Surrogate-model predictions (not calculations):

| Formula | Space group | System | Theory | Remark | Result |
|---|---|---|---|---|---|
| monoclinic Ga₂Fe₂Hf₃Sn₂O₁₆ | C2/m | - | ML-GGA-PBEsol | - | incompressibility 182 GPa |
| orthorhombic CaLa₆Hf₂ZnSn | Pnma | - | ML-r²SCAN | - | incompressibility 38.4 GPa |
| triclinic Zn₁₆Si₁₆PN₃₁ | P1 | substitutional vanadium impurity at the zinc site | ML-HSE | further charges may be stable | ε(+/0) − Ev 2.47 eV |
| Hg0.5625Cd0.4375Te/CdSe0.5625Te0.4375 on CdTe(001) | - | - | ML-HSE06+SOC | this method failed a lab check | Ec(second layer) - Ec(first layer) 0.30 eV |
| monoclinic CsRbGeS₃ | C2/m | - | ML-r2SCAN+rVV10 | without LO-TO splitting | highest Γ-point phonon frequency 446 cm⁻¹ |
| hexagonal Ta₄InNiC₂ | P6̄m2 | - | ML-r²SCAN | - | G-modulus 107 GPa |
| triclinic Zr₂B₃WN₇ | P1 | - | ML-r²SCAN | - | hole eff. mass 1.28 m_0 |
| monoclinic Al₃ZnNi₃Sn | C2/m | - | ML-HSE | - | estimated band gap 0.00 eV |